Properties predicted by machine learning for real and hypothetical materials (not simulated directly):

Formula & Symmetry & Case & Method & Formation enthalpy [eV] \\
\hline
Mn$_6$BPd$_{18}$Pt$_6$ & F-43m & neutral manganese vacancy, at the Mn-rich extreme & ML-DFT-r2SCAN & 2.53 \\
tungsten digermanide & I4/mmm & neutral tungsten vacancy, at the W-rich extreme & ML-DFT-r2SCAN & 1.19 \\
Zn$_2$LaN & P4/nmm & neutral nitrogen vacancy, at the N-rich extreme & ML-r2SCAN+rVV10 & 2.46 \\
MgPtCd4 & I222 & neutral Mg vacancy, Mg-rich & ML-DFT-r2SCAN & 1.18 \\
Mg$_4$As$_2$Se & I-42d & neutral selenium vacancy, at the Se-rich extreme & ML-r2SCAN+rVV10 & 4.52 \\
Sc2Ge2C & P-31m & neutral Ge vacancy, Ge-rich & ML-DFT-PBEsol & 0.82 \\
AcFeN$_3$ & C2/m & neutral iron vacancy, at the Fe-rich extreme & ML-DFT-r2SCAN & 1.31 \\
Mn$_7$Ir & Im-3m & neutral manganese vacancy, at the Mn-rich extreme & ML-DFT-r2SCAN & 1.44 \\